Estimates for ideal, clean interfaces

According to estimated r2SCAN+rVV10, the P63/mmc Ti3SiC2 (0001)/R3m NiS (11-20) interface has a work of separation of 4.03 J/m^2.

At the estimated r2SCAN+rVV10 level, Zr (0001) bonded to NiGe (210) (remark: this method has passed no lab check, and failed one on pairs that react) shows a work of separation of 3.43 J/m^2.

According to estimated r2SCAN+rVV10, the Pm-3m YAg (110)/P21/m TaSe3 (001) interface has a work of separation of 2.13 J/m^2.

According to estimated r2SCAN+rVV10, the Pm-3m Sr3SnO (100)/Pnnm InS (100) interface (remark: this method failed a lab check: work of separation) has a work of separation of 1.51 J/m^2.

According to estimated r2SCAN+rVV10, Fm-3m Ir(100) on Fm-3m Co2MnSi(110) has a work of separation of 5.38 J/m^2.

According to estimated r2SCAN+rVV10, the P-43n Ag3PO4 (110)/R-3m B6P (10-11) interface has a work of separation of 2.13 J/m^2.

At the estimated r2SCAN+rVV10 level, the Fd-3m Gd2Ti2O7 (110)/Pnma GdAlO3 (100) interface shows a work of separation of 1.33 J/m^2.

At the estimated r2SCAN+rVV10 level, the P-31m Ta2N (11-2-1)/Pm-3m VIr3 (111) interface shows a work of separation of 4.94 J/m^2.